Estimates, from a fitted model

For each compound: ML-estimated band gap [eV]; ML-estimated highest zone-center phonon frequency [cm-1]
LiCu3Sn2S6 is 1.34, 426
InSe0.2Te0.8 [R3m] is 0.55, 160
Rb1.97Cs0.03TeBr6 is 2.05, 202
GaClO is 5.08, 770
Ge(SO3)2 is 5.79, 1073
Tl2Hg3Te0.3S3.7 is 1.81, 337
SnH5CCl2BrN2 is 3.08, 3024
Bi2Br4O13 is 3.87, 830
Ca0.25VPb0.75O3 is 1.47, 884
Na0.95Ni0.05Ge1.94Ga0.06N3 [Cmc21] is 3.23, 913
La3CsSiSe7 is 2.47, 415
Nd3O4F is 5.11, 501
C0.95S0.05 is 1.94, 1685
RbYZnSe3 is 2.52, 241
BaTl2SnTe4 is 0.77, 177
Zn0.88Mg0.12Te is 2.39, 264
CaMnGe1.92Si0.08O6 is 3.50, 879
Cd3In2Se2 is 0.69, 186
Sn0.99Ge0.01S is 1.13, 281
KCd4Ga5O12 is 2.85, 732
Rb2TiW3O12 [C2/c] is 3.30, 1007
Rb3Cu2I7 is 1.78, 163
Al4GaSe8 is 2.94, 417
Nd5BrO7 is 4.70, 536
Ca2CrSbO6 is 2.62, 771
KSr2Ta3Pt2O14 is 2.62, 867
Bi0.01Cd0.99O is 2.47, 309
Mg3SnO is 0.66, 362
Sr2NaS4 is 2.38, 402
Bi2Te0.34Se2.66 is 0.32, 168
FeCdMo3O8 is 1.06, 781
Cu1.89Ag0.06Zn1.1Sn0.96Se4 is 1.02, 238